Estimates for ideal, clean interfaces

Crystal; Functional; Remark; Work per unit area to separate the interface into two free surfaces [J/m^2]
LaZn(100) [Pm-3m] grown on KPrS2(0001) [R-3m]; ML-predicted r2SCAN+rVV10; this method failed a lab check: work of separation; 0.4